Output of a DFT surrogate for real and hypothetical materials (not simulated directly).

[ML-r²SCAN on a learned potential's paths] In3AlO6 (R3, no. 146), Al vacancy diffusion, ion charge: 2, path: the easiest: migration barrier = 3.10 eV
[ML-r²SCAN on a learned potential's paths] CuAlS2 (copper aluminum disulfide) (I-42d, no. 122), Cu vacancy diffusion, ion charge: 1, path: the easiest: migration barrier = 0.88 eV